* amorphous Ta53P38Co9 oxide: ML-r2SCAN with HSE06's shift (remark: a learned potential made the glass; this method failed a lab check) predicted Tauc gap energy ET 4.7 eV
* amorphous Te32S68: ML-r2SCAN with HSE06's shift (remark: a learned potential made the glass; this method failed a lab check) predicted Tauc gap energy ET 1.1 eV
* a-S0.7Si0.23Te0.07: ML-r2SCAN with HSE06's shift (remark: a learned potential made the glass; this method failed a lab check) predicted Tauc gap energy ET 2.0 eV
* a-Ge0.6S0.23Sb0.11Si0.06: ML-r2SCAN with HSE06's shift (remark: a learned potential made the glass; this method failed a lab check) predicted Tauc gap energy ET 0.5 eV
* amorphous Te74Si26 oxide: ML-r2SCAN with HSE06's shift (remark: a learned potential made the glass; this method failed a lab check) predicted Tauc gap energy ET 3.7 eV
* amorphous Ga34Si27Se39: ML-r2SCAN with HSE06's shift (remark: a learned potential made the glass; this method failed a lab check) predicted Tauc gap energy ET 1.4 eV
* a-Ga0.54Ge0.21W0.13In0.12O1.8: ML-r2SCAN with HSE06's shift (remark: a learned potential made the glass; this method failed a lab check) predicted Tauc gap energy ET 4.0 eV
* amorphous Hf74Lu26 oxynitride with 50% N: ML-r2SCAN with HSE06's shift (remark: a learned potential made the glass; this method failed a lab check) predicted Tauc gap energy ET 3.2 eV
* a-W0.69La0.31O2.54: ML-r2SCAN with HSE06's shift (remark: a learned potential made the glass; this method failed a lab check) predicted Tauc gap energy ET 4.4 eV
* amorphous hafnium aluminum silicon oxynitride (Al/(Hf+Al+Si) = 0.27, Si/(Hf+Al+Si) = 0.25, N/(N+O) = 0.06): ML-r2SCAN with HSE06's shift (remark: a learned potential made the glass; this method failed a lab check) predicted Tauc gap energy ET 5.1 eV
* amorphous La22Sn12Se54Te12: ML-r2SCAN with HSE06's shift (remark: a learned potential made the glass; this method failed a lab check) predicted Tauc gap energy ET 1.5 eV
* a-Sn0.52Zn0.24Zr0.14W0.1O1.86: ML-r2SCAN with HSE06's shift (remark: a learned potential made the glass; this method failed a lab check) predicted Tauc gap energy ET 3.3 eV
* a-Se0.5Ti0.27S0.23: ML-r2SCAN with HSE06's shift (remark: a learned potential made the glass; this method failed a lab check) predicted Tauc gap energy ET 1.6 eV
* amorphous Si48Hf45Zr7 oxide: ML-r2SCAN with HSE06's shift (remark: a learned potential made the glass; this method failed a lab check) predicted Tauc gap energy ET 5.8 eV
* a-Si0.55Ge0.33B0.12O1.94: ML-r2SCAN with HSE06's shift (remark: a learned potential made the glass; this method failed a lab check) predicted Tauc gap energy ET 6.0 eV
* amorphous silicon aluminum oxynitride (Al/(Si+Al) = 0.14, N/(N+O) = 0.68): ML-r2SCAN with HSE06's shift (remark: a learned potential made the glass; this method failed a lab check) predicted Tauc gap energy ET 4.9 eV